NaSbO₃–PbGe₀.₇₅Ti₀.₂₅O₃ heterointerface on a (001) PbSnO₃ substrate / an ML model of a dielectric-dependent hybrid with spin–orbit coupling (remark: this method failed a lab check) / barrier height for holes going from NaSbO₃ to PbTi₀.₂₅Ge₀.₇₅O₃ -1.32 eV
SrZr0.5Sn0.5O3/NaNbO3 on K0.5Na0.5NbO3(001) / an ML model of a dielectric-dependent hybrid with spin–orbit coupling (remark: this method failed a lab check) / barrier height for holes going from SrZr₀.₅Sn₀.₅O₃ to NaNbO₃ -0.63 eV
β-Ga₁.₂₅Al₀.₇₅O₃–β-Al₀.₇₅In₀.₅Ga₀.₇₅O₃ heterointerface on a (001) β-Al₀.₅In₀.₂₅Ga₁.₂₅O₃ substrate / an ML model of a dielectric-dependent hybrid with spin–orbit coupling (remark: this method failed a lab check) / barrier height for holes going from β-Al₀.₇₅Ga₁.₂₅O₃ to β-Al₀.₇₅In₀.₅Ga₀.₇₅O₃ -0.15 eV
Ag₀.₅K₀.₅TaO₃–NaNbO₃ heterointerface on a (001) K₀.₅Ag₀.₅TaO₃ substrate / an ML model of a dielectric-dependent hybrid with spin–orbit coupling (remark: this method failed a lab check) / barrier height for holes going from K₀.₅Ag₀.₅TaO₃ to NaNbO₃ 0.10 eV
BaTi₀.₅Zr₀.₅O₃–PbHfO₃ heterointerface on a (001) Y₀.₅Bi₀.₅ScO₃ substrate / an ML model of a dielectric-dependent hybrid with spin–orbit coupling (remark: this method failed a lab check) / barrier height for holes going from BaZr₀.₅Ti₀.₅O₃ to PbHfO₃ -0.92 eV
β-In0.25Ga1.75O3/β-In0.5Ga1.5O3 on β-Al0.75Ga1.25O3(−201) / an ML model of a dielectric-dependent hybrid with spin–orbit coupling (remark: this method failed a lab check) / barrier height for holes going from β-In₀.₂₅Ga₁.₇₅O₃ to β-In₀.₅Ga₁.₅O₃ -0.19 eV
Y₀.₅La₀.₅ScO₃–KTaO₃ heterointerface on a (001) NdScO₃ substrate / an ML model of a dielectric-dependent hybrid with spin–orbit coupling (remark: this method failed a lab check) / barrier height for holes going from La₀.₅Y₀.₅ScO₃ to KTaO₃ -0.03 eV
β-Ga₁.₅In₀.₅O₃–β-Ga₂O₃ heterointerface on a (001) β-AlIn₀.₂₅Ga₀.₇₅O₃ substrate / an ML model of a dielectric-dependent hybrid with spin–orbit coupling (remark: this method failed a lab check) / barrier height for holes going from β-In₀.₅Ga₁.₅O₃ to β-Ga₂O₃ 0.15 eV
β-Al₀.₅In₀.₂₅Ga₁.₂₅O₃–β-Ga₁.₅In₀.₅O₃ heterointerface on a (001) β-Ga₂O₃ substrate / an ML model of a dielectric-dependent hybrid with spin–orbit coupling (remark: this method failed a lab check) / barrier height for holes going from β-Al₀.₅In₀.₂₅Ga₁.₂₅O₃ to β-In₀.₅Ga₁.₅O₃ -0.06 eV
β-Al0.75Ga1.25O3/β-Al0.75In0.5Ga0.75O3 on β-Al0.75Ga1.25O3(−201) / an ML model of a dielectric-dependent hybrid with spin–orbit coupling (remark: this method failed a lab check) / barrier height for holes going from β-Al₀.₇₅Ga₁.₂₅O₃ to β-Al₀.₇₅In₀.₅Ga₀.₇₅O₃ -0.49 eV
Ca₀.₅Pb₀.₅Zr₀.₅Ge₀.₅O₃–LaSc₀.₅Al₀.₅O₃ heterointerface on a (001) KNbO₃ substrate / an ML model of a dielectric-dependent hybrid with spin–orbit coupling (remark: this method failed a lab check) / barrier height for holes going from Ca₀.₅Pb₀.₅Zr₀.₅Ge₀.₅O₃ to LaAl₀.₅Sc₀.₅O₃ 1.03 eV
β-Al0.75Ga1.25O3/β-In0.25Ga1.75O3 on β-In0.25Ga1.75O3(001) / an ML model of a dielectric-dependent hybrid with spin–orbit coupling (remark: this method failed a lab check) / barrier height for holes going from β-Al₀.₇₅Ga₁.₂₅O₃ to β-In₀.₂₅Ga₁.₇₅O₃ 0.00 eV
β-Al1.5In0.5O3/β-Ga2O3 on β-Al1.5In0.25Ga0.25O3(−201) / an ML model of a dielectric-dependent hybrid with spin–orbit coupling (remark: this method failed a lab check) / barrier height for holes going from β-Al₁.₅In₀.₅O₃ to β-Ga₂O₃ 0.00 eV
Y₀.₅Bi₀.₅Al₀.₅Lu₀.₅O₃–Ba₀.₅Pb₀.₅Zr₀.₇₅Hf₀.₂₅O₃ heterointerface on a (001) SrZr₀.₂₅Ti₀.₇₅O₃ substrate / an ML model of a dielectric-dependent hybrid with spin–orbit coupling (remark: this method failed a lab check) / barrier height for holes going from Y₀.₅Bi₀.₅Al₀.₅Lu₀.₅O₃ to Ba₀.₅Pb₀.₅Zr₀.₇₅Hf₀.₂₅O₃ 0.46 eV
SrHfO₃–KSb₀.₅Ta₀.₅O₃ heterointerface on a (001) KNbO₃ substrate / an ML model of a dielectric-dependent hybrid with spin–orbit coupling (remark: this method failed a lab check) / barrier height for holes going from SrHfO₃ to KTa₀.₅Sb₀.₅O₃ 0.15 eV
Sr0.5Pb0.5TiO3/KTa0.5Nb0.5O3 on KNbO3(001) / an ML model of a dielectric-dependent hybrid with spin–orbit coupling (remark: this method failed a lab check) / barrier height for holes going from Sr₀.₅Pb₀.₅TiO₃ to KTa₀.₅Nb₀.₅O₃ 0.95 eV